Estimates, from a fitted model

# ML-estimated band gap E_g [electronvolts]; ML-estimated enthalpy of formation [eV/atom]; ML-estimated Young's modulus [GPa]
ZnO0.91B0.09 = 2.87 -1.7 110
Mn$_{0.9}$Ba$_{0.1}$Se = 2.27 -1.0 51
IrO$_{8}$TbV$_{2}$ = 1.86 -2.4 124
BaGdS$_{3}$Tl = 2.61 -1.9 60
Sr1.63La0.37FeSbO6 (C2/m) = 2.17 -2.5 180
Rb2VAgO4 = 2.85 -1.9 30.7
CsLaSe$_{4}$Si = 3.04 -1.5 29.5
Cl$_{2}$Cu$_{3}$O$_{5}$Tb$_{2}$ = 1.68 -2.1 92
Na$_{0.05}$K$_{0.95}$AsSe$_{2}$ = 1.86 -0.67 22.2
OSr$_{2}$Te = 3.19 -2.5 60
Ca2InF7 = 8.05 -3.6 88
KAl0.3Te1.7O6 (Fd-3m) = 2.03 -1.5 125
Cs$_{6}$O$_{23}$Pt$_{3}$Se$_{3}$V$_{2}$ = 2.16 -1.5 40.9
BrMoNa$_{3}$O$_{4}$ = 4.46 -2.1 42.6
Sn$_{0.21}$Ge$_{0.79}$Se = 1.00 -0.32 40.8
Li0.8Zn0.12Ge1.88Ga0.2N3 = 3.61 -0.50 213
Bi$_{2}$Cl$_{8}$Ga$_{2}$K$_{2}$S$_{3}$ = 2.73 -1.3 25.6
SrGa2Te0.8Se3.2 = 2.14 -1.1 49.4
erbium nickel nitride (ErNiN2) = 0.73 -1.0 238
Ga$_{3}$HoO$_{8}$Pb$_{2}$ = 3.58 -2.2 91
AlSe$_{3}$Si (#162) = 2.60 -0.77 51
Ba2NiSi4O10Cl2 = 4.55 -2.9 87
BiCsSe$_{4}$Si = 1.61 -0.74 25.8
BHg$_{2}$NdSe$_{5}$ (#36) = 1.72 -0.77 42.9
K0.99Na0.01F = 10.45 -3.0 41.4
FeSb1.94Bi0.06S4 = 0.86 -0.38 46.3
Cs$_{2}$Zn$_{0.03}$Co$_{0.97}$Br$_{4}$ = 3.45 -1.5 15.9
DyMn$_{0.8}$Mg$_{0.2}$PO (#129) = 0.92 -2.2 123
YPdSb$_{0.8}$Si$_{0.2}$ (#216) = 0.31 -1.1 117
Nb$_{3}$O$_{12}$RbRe$_{2}$ = 1.86 -2.4 146
Au$_{11}$FO$_{20}$Zn$_{4}$ = 2.03 -0.53 113
Al$_{2}$S$_{6}$SiSn = 2.64 -1.0 45.2